At the ML-r2SCAN with HSE06 band edges level, MgLa on Ge(110) (remark: this method failed a lab check) shows an electron barrier height of 0.64 eV.
According to ML-r2SCAN with HSE06 band edges, an Y5Si3 contact to SiGe (110) (remark: this method failed a lab check) has an electron barrier height of 0.54 eV.
According to ML-r2SCAN with HSE06 band edges, a VH2 contact to Si (111), with In segregated at the interface (remark: this method failed a lab check) has an electron barrier height of 0.43 eV.
At the ML-r2SCAN with HSE06 band edges level, an Au3Cu contact to ZnO (000-1) (remark: this method failed a lab check) shows an electron barrier height of 0.94 eV.
At the ML-r2SCAN with HSE06 band edges level, a ZrB2 contact to GaN (0001) (remark: this method failed a lab check) shows an electron barrier height of 1.73 eV.
According to ML-r2SCAN with HSE06 band edges, a HfH2 contact to SiGe (110) (remark: this method failed a lab check) has an electron barrier height of 0.58 eV.
At the ML-r2SCAN with HSE06 band edges level, a ScZn12 contact to Si (100), with Ir segregated at the interface (remark: this method failed a lab check) shows an electron barrier height of 0.37 eV.
At the ML-r2SCAN with HSE06 band edges level, a ScNiSi contact to O-terminated diamond (111) (remark: this method failed a lab check) shows an electron barrier height of 4.14 eV.
At the ML-r2SCAN with HSE06 band edges level, an YNi contact to InAlAs2 (001) (remark: this method failed a lab check) shows an electron barrier height of 0.21 eV.
At the ML-r2SCAN with HSE06 band edges level, a Nb3Pt contact to GaN (0001) (remark: this method failed a lab check) shows an electron barrier height of 0.62 eV.
According to ML-r2SCAN with HSE06 band edges, a WNi4 contact to AlGaSb2 (001) (remark: this method failed a lab check) has an electron barrier height of 0.56 eV.
At the ML-r2SCAN with HSE06 band edges level, a Ta5As4 contact to F-terminated diamond (111) (remark: this method failed a lab check) shows an electron barrier height of 0.67 eV.
At the ML-r2SCAN with HSE06 band edges level, PtSi on N-terminated diamond(111) (remark: this method failed a lab check) shows an electron barrier height of 1.02 eV.
At the ML-r2SCAN with HSE06 band edges level, a NbIr contact to N-terminated diamond (100) (remark: this method failed a lab check) shows an electron barrier height of 3.40 eV.
According to ML-r2SCAN with HSE06 band edges, a TaNi2 contact to Si (111), with C segregated at the interface (remark: this method failed a lab check) has an electron barrier height of 0.59 eV.
At the ML-r2SCAN with HSE06 band edges level, a Hf5Si3 contact to α-Ga2O3 (11-20) (remark: this method failed a lab check) shows an electron barrier height of 0.22 eV.
At the ML-r2SCAN with HSE06 band edges level, a NiSb contact to O-terminated diamond (110) (remark: this method failed a lab check) shows an electron barrier height of 3.84 eV.
According to ML-r2SCAN with HSE06 band edges, an Au2Ga contact to N-terminated diamond (111) (remark: this method failed a lab check) has an electron barrier height of 0.62 eV.
According to ML-r2SCAN with HSE06 band edges, a NbRh3 contact to Ge (110) (remark: this method failed a lab check) has an electron barrier height of 0.58 eV.
At the ML-r2SCAN with HSE06 band edges level, a RuZn3 contact to GaN (000-1) (remark: this method failed a lab check) shows an electron barrier height of 1.70 eV.
According to ML-r2SCAN with HSE06 band edges, a LaPd3 contact to AlGaN2 (0001) (remark: this method failed a lab check) has an electron barrier height of 1.54 eV.
At the ML-r2SCAN with HSE06 band edges level, a Hf2Pd contact to ZnO (0001) (remark: this method failed a lab check) shows an electron barrier height of -0.34 eV.
According to ML-r2SCAN with HSE06 band edges, a ScNiSi contact to AlGaN2 (10-10) (remark: this method failed a lab check) has an electron barrier height of 1.93 eV.
According to ML-r2SCAN with HSE06 band edges, an YGe contact to AlAs (110) (remark: this method failed a lab check) has an electron barrier height of 0.69 eV.
At the ML-r2SCAN with HSE06 band edges level, RuO2 on diamond(001) (remark: this method failed a lab check) shows an electron barrier height of 3.91 eV.
At the ML-r2SCAN with HSE06 band edges level, a NiSb2 contact to ZnS (110) (remark: this method failed a lab check) shows an electron barrier height of 1.67 eV.
At the ML-r2SCAN with HSE06 band edges level, an YPt3 contact to Ga2AsP (001) (remark: this method failed a lab check) shows an electron barrier height of 1.03 eV.
At the ML-r2SCAN with HSE06 band edges level, an InP3 contact to 4H-SiC (000-1) (remark: this method failed a lab check) shows an electron barrier height of 1.19 eV.
At the ML-r2SCAN with HSE06 band edges level, a NbB2 contact to ZnTe (001) (remark: this method failed a lab check) shows an electron barrier height of 1.24 eV.
At the ML-r2SCAN with HSE06 band edges level, a ZrNi3 contact to ZnTe (001) (remark: this method failed a lab check) shows an electron barrier height of 1.15 eV.
According to ML-r2SCAN with HSE06 band edges, Ba on GaAs(001) (remark: this method failed a lab check) has an electron barrier height of 0.48 eV.
According to ML-r2SCAN with HSE06 band edges, a Mo2B contact to Ge (111) (remark: this method failed a lab check) has an electron barrier height of 0.58 eV.